Estimates, from a fitted model

Each compound, then its ML-estimated ε_0
Mg2RuO4 is 10.3
PSrO3 is 8.1
Sr3LuZrRhO8 is 17.5
C4H7N8Nb [P-1] is 5.4
LaTbWO6 is 19.6
Ca7Ta2B2P2O20 is 13.9
AgBiTeWO8 is 31.6
Ba2CuSn2O7 is 13.1
PbReO4 is 27.9
Hf0.82Sm0.18O1.943 is 19.7
SiRu12I6O17 is 11.9
Sr2CaSi2O7 [P-42_1m] is 9.5
CsF2 is 6.6
TbTaZrO6 [Pnma] is 28.6
Ni3WO6 [R3] is 13.2
Be0.7Mg0.3O is 8.4